Estimates, from a fitted model

Assume the ML-estimated thermal conductivity of BeCr₂S₄ (Fd-3m, no. 227) is 7.6 W/m·K.